Surrogate-model predictions

| crystal | symmetry | system | functional | remark | result |
|---|---|---|---|---|---|
| fluorite CaF2 | - | complex of the Be_Ca substitutional defect and an extra N atom between lattice sites at nearest-neighbour separation | surrogate HSE06 | shallow levels aren't counted | transition level above valence band (+1/0) 3.95 eV |
| wurtzite BeO | - | Ge-on-Be substitution as a nearest neighbour of Se occupying one O site | ML-HSE06 | shallow levels aren't counted | transition level above valence band (-2/-3) 9.46 eV |
| 4H-SiC | P63mc | first-neighbour pair formed by substitutional Sb on the Si site and Ti substituting for C | ML-HSE06 | - | neutral binding energy 1.07 eV |
| MoS2 | P63/mmc | Ru migration by the interstitial mechanism, bulk 2H, charge +1 | surrogate r2SCAN | - | energy barrier for diffusion (excluding formation) 1.1 eV |
| diamond | - | Be on C's site next to interstitial Li | estimated HSE06 | - | binding energy (positive if they attract) (between neutral defects) 6.39 eV |
| MgO | Fm-3m | interstitial Na, q = +1, rock-salt | surrogate r2SCAN | - | rate-limiting migration barrier 1.18 eV |
| zinc-blende GaAs | - | first-neighbour pair formed by one Sr atom in place of a host Ga atom and the O interstitial | ML-HSE06 | shallow levels aren't counted | ε(0/-1) above the valence band maximum 0.22 eV |
| zinc-blende BAs | - | Zr_B–V_B complex with charge 0 | surrogate HSE06 | - | diffusion barrier 4.22 eV |
| beta-Si3N4 | - | Na occupying one Si site in the first coordination shell of B at a site normally held by Si | estimated HSE06 | shallow levels aren't counted | position of the 0/-1 level above the VBM 1.12 eV |
| HfZrO4 | Pc | nearest-neighbour pair of Ga substituting for Hf and Ca at a site normally held by Hf, an ordered alloy | ML-predicted HSE06 | - | binding energy (positive if they attract) (Fermi level at mid-gap) -0.13 eV |
| HfSiO4 | - | C_O–V_O complex with charge +2, zircon-type | ML-HSE06 | - | diffusion barrier 2.29 eV |
| diamond cubic Si | Fd-3m | Sb_Si-Cu_i pair | surrogate HSE06 | - | complex binding energy for total charge 0 0.25 eV |